Estimated by a model fitted to DFT

Calculations on the hexagonal Tb(10-10)/orthorhombic BaCl2(001) interface with estimated r2SCAN+rVV10 (remark: this method failed a lab check: work of separation) yield an ideal work of separation of 0.55 J m⁻².
With estimated r2SCAN+rVV10, we obtain for P63/mcm Ti5Si3(0001) on Pm-3m Ba3SnO(111) an ideal work of separation of 2.1 J m⁻².
With estimated r2SCAN+rVV10, we obtain for the tetragonal CoSn2(100)/hexagonal Ru(10-10) interface an ideal work of separation of 3 J m⁻².
With estimated r2SCAN+rVV10, we obtain for the orthorhombic BaPd(111)/face-centered cubic Au(111) interface an ideal work of separation of 1.92 J m⁻².